Estimated by a model fitted to DFT

According to estimated HSE06, interstitial B with charge -1 in monoclinic ZrO2 has a migration barrier of 1.74 eV.